Learned estimates of DFT results:

orthorhombic Rb2TlBr3 (Immm) was studied in ML-r2SCAN+rVV10, where its predicted band gap with spin-orbit coupling equals 3.61 eV.

monoclinic Rb2MgGeTe2Se2 (C2) was studied in ML-HSE06+D3, where its predicted band gap with spin-orbit coupling equals 1.97 eV.